compound	method	remark	work of separation W_sep without relaxation [J/m2]
MnN–amorphous HfO2 interface	ML-r2SCAN	a learned potential made the glass	1.89